Surrogate-model predictions for materials that may not exist

## Np2TlK3S6 (Cc, monoclinic)
ML-r2SCAN+rVV10, quasi-harmonic to first order results
mean linear thermal expansion at 300 K by r2SCAN: 17.8 10⁻⁶/K

## Y2Te3 (R-3m)
ML-r2SCAN+rVV10, quasi-harmonic to first order results
mean linear thermal expansion at 300 K by r2SCAN: 12.7 10⁻⁶/K

## HgThSb2O8 (C2)
ML-r2SCAN, quasi-harmonic to first order results
mean linear thermal expansion at 300 K by r2SCAN: 6.0 10⁻⁶/K

## MnO2 (P42/mnm, tetragonal)
ML-r2SCAN+U results
mean linear thermal expansion at 300 K: 4.6 ppm/K

## UZn2Si2Ir5 (I4/mmm)
ML-r2SCAN results
mean linear thermal expansion at 300 K: 8.1 ppm/K

## ScAl3C3 (R3m)
ML-r2SCAN results
mean linear thermal expansion at 300 K: 6.2 ppm/K

## SrGa4O7 (Pmn21)
ML-r2SCAN results
mean linear thermal expansion at 300 K: 8.5 ppm/K

## Pt4TaScCa (Fd-3m, cubic)
ML-r2SCAN, quasi-harmonic to first order results
mean linear thermal expansion at 300 K by r2SCAN: 10.2 10⁻⁶/K

## Bi11IrZr20 (Amm2, orthorhombic)
ML-r2SCAN results
mean linear thermal expansion at 300 K: 9.8 ppm/K

## V9Mn3Si (Amm2, orthorhombic)
ML-r2SCAN results
mean linear thermal expansion at 300 K: 9.1 ppm/K

## MoCoSi (Pnma)
ML-r2SCAN, quasi-harmonic to first order results
mean linear thermal expansion at 300 K by r2SCAN: 6.7 10⁻⁶/K

## NbIrTiO6 (C2, monoclinic)
ML-r2SCAN, quasi-harmonic to first order results
mean linear thermal expansion at 300 K by r2SCAN: 4.4 10⁻⁶/K

## Ba3Th2Si6Os4Rh6 (R3m, rhombohedral)
ML-r2SCAN results
mean linear thermal expansion at 300 K: 7.9 ppm/K

## BeBa2Te3 (Pnma, orthorhombic)
ML-r2SCAN+rVV10, quasi-harmonic to first order results
mean linear thermal expansion at 300 K by r2SCAN: 16.3 10⁻⁶/K

## CoBeBO4 (R-3, rhombohedral)
ML-r2SCAN, quasi-harmonic to first order results
mean linear thermal expansion at 300 K by r2SCAN: 4.2 10⁻⁶/K

## Sn3Mg3CaBa2O12 (Pnma, orthorhombic)
ML-r2SCAN results
mean linear thermal expansion at 300 K: 9.6 ppm/K

## AgNa4F5 (R-3m, rhombohedral)
ML-r2SCAN, quasi-harmonic to first order results
mean linear thermal expansion at 300 K by r2SCAN: 32.7 10⁻⁶/K

## Ga3AlP4 (P-43m, cubic)
ML-r2SCAN results
mean linear thermal expansion at 300 K: 4.7 ppm/K

## Mg2B2Ni (R-3m, rhombohedral)
ML-r2SCAN, quasi-harmonic to first order results
mean linear thermal expansion at 300 K by r2SCAN: 12.0 10⁻⁶/K

## Mg3SiGe3W9 (Pmmn, orthorhombic)
ML-r2SCAN results
mean linear thermal expansion at 300 K: 7.1 ppm/K

## NbOBr (P21/c, monoclinic)
ML-r2SCAN, quasi-harmonic to first order results
mean linear thermal expansion at 300 K by r2SCAN: 10.5 10⁻⁶/K

## Ca2C2H (Imm2)
ML-r2SCAN results
mean linear thermal expansion at 300 K: 14.1 ppm/K

## Cr2SrO4 (Pmmn, orthorhombic)
ML-r2SCAN+U results
mean linear thermal expansion at 300 K: 6.8 ppm/K

## PdRh5Zr6 (Immm, orthorhombic)
ML-r2SCAN, quasi-harmonic to first order results
mean linear thermal expansion at 300 K by r2SCAN: 9.5 10⁻⁶/K

## TcC (C2221, orthorhombic)
ML-r2SCAN, quasi-harmonic to first order results
mean linear thermal expansion at 300 K by r2SCAN: 4.5 10⁻⁶/K

## ZnMg6O7 (R-3, rhombohedral)
ML-r2SCAN, quasi-harmonic to first order results
mean linear thermal expansion at 300 K by r2SCAN: 10.9 10⁻⁶/K

## YMnVO6 (P312)
ML-r2SCAN, quasi-harmonic to first order results
mean linear thermal expansion at 300 K by r2SCAN: 6.6 10⁻⁶/K

## Zn3BaS4 (I41/amd, tetragonal)
ML-r2SCAN+rVV10, quasi-harmonic to first order results
mean linear thermal expansion at 300 K by r2SCAN: 11.7 10⁻⁶/K

## AgAc4LiO8 (Cmmm, orthorhombic)
ML-r2SCAN results
mean linear thermal expansion at 300 K: 12.3 ppm/K

## ScYCaTe4 (P2/m, monoclinic)
ML-r2SCAN, quasi-harmonic to first order results
mean linear thermal expansion at 300 K by r2SCAN: 12.9 10⁻⁶/K

## Sn3Li (Pm-3m, cubic)
ML-r2SCAN results
mean linear thermal expansion at 300 K: 27.8 ppm/K

## MnGa2Ge (Cmcm)
ML-r2SCAN, quasi-harmonic to first order results
mean linear thermal expansion at 300 K by r2SCAN: 21.2 10⁻⁶/K